About these data: all values are estimated by a machine-learned model of the named method and are neither calculated nor measured. Some random noise has been added.

Estimated best-site segregation energy (interface minus semiconductor interior) for a single B atom replacing Si where HfGe meets SiGe(001) (remark: an idealized interface) (ML-predicted r2SCAN): -0.61 eV.
System: the nearest-neighbour configuration of a single H atom replacing S and the Li interstitial in bulk 2H-MoS2 (remark: all defects neutral); functional: ML-predicted HSE06; binding energy: 1.1 eV.
In ML-predicted HSE06, the capture energy (drop in energy on adding one neutral interstitial to the neutral cluster) associated with the defect in Si made by adding Au at an interstitial site to the dopant-decorated vacancy Sn4V is 2.5 eV.
Density functional theory with ML-predicted HSE06 puts the pair binding energy (neutral charge states, negative if unbound) for the Sb_O substitutional defect immediately neighbouring the Cu_i defect in rutile TiO2 at about 0.9 eV.
Next is the Bi(0001)-on-Al-ended Nb2AlC(0001) (211 MAX structure) interface carrying an amount of H equivalent to 1.86 ML (remark: not checked against measurements), where ML-predicted r2SCAN puts the film-substrate work of separation (including relaxation, with the impurity remaining on the surface where it is more stable) at 0.2 J/m2.
Turning to the Li interstitial at the interface between Bi and SiGe(001) (remark: an idealized interface), the ML-predicted r2SCAN segregation energy (minimum dopant energy over interface sites minus its energy within the semiconductor) amounts to about -0.9 eV.
Result for rhombohedral LaAlO3 with one Ru atom in an interstitial position sitting right next to Ru at an interstitial site (remark: all defects neutral), ML-predicted HSE06 level, defect-pair binding energy: 0.68 eV.
Evaluating the dopant segregation energy for interstitial Ru where NiSi2 (fluorite type) meets Ge(001) (remark: an idealized interface) with ML-predicted r2SCAN gives -3.21 eV.
We consider interstitial Ta at the junction of Y (hcp) and Si(110) (remark: an idealized interface), for which the ML-predicted r2SCAN bulk-to-interface transfer energy (dopant energy at the best interface site minus that in the semiconductor) is -3.4 eV.
Here the pair binding energy (neutral charge states, negative if unbound) for the Cu_i defect adjacent to substitutional Co on the Ge site in Ge is given by ML-predicted HSE06 as 1.9 eV.
Using ML-predicted HSE06, we find that the incremental interstitial binding energy for an extra Al atom between lattice sites attached to a vacancy decorated with one Zn on adjacent substitutional sites in Si (remark: all defects neutral) is 4.85 eV.
Evaluating the interface segregation energy (referenced to the dopant inside the semiconductor, negative if the best interface site attracts it) for an extra Ni atom between lattice sites located at the Ge(001)/amorphous Lu2O3 boundary (remark: an idealized interface; a learned potential made the glass) with ML-predicted r2SCAN gives -0.1 eV.
Based on ML-predicted r2SCAN, the work of separation for the Cr(110)/ZrO2(111) (baddeleyite structure) boundary decorated with 4.0e14 atoms/cm² of H (remark: not checked against measurements) is estimated at 1.6 J/m2.
For a system consisting of an extra C atom between lattice sites at the VPd3 (relaxed from COD 2311010)/SiGe(001) interface (remark: an idealized interface), the ML-predicted r2SCAN best-site segregation energy (interface minus semiconductor interior) is -2.1 eV.
As for the F interstitial at the Ir/Si(110) interface (remark: an idealized interface), the bulk-to-interface segregation energy with ML-predicted r2SCAN comes out at -1.49 eV.
This section concerns the Co(0001)/Pt-ended PtCoO2(0001) (delafossite structure) junction incorporating 1.0e15 Cl atoms per square centimetre (remark: this method has passed no lab check, and failed one on pairs that react), whose work of separation in ML-predicted r2SCAN+rVV10 is 1.86 J/m2.
The value we adopt for the ML-predicted r2SCAN relaxed work of adhesion of rutile-type MgF2(110) covered first with P at a coverage of 0.45 ML and then with In(101) (remark: not checked against measurements) is 0.4 J/m2.
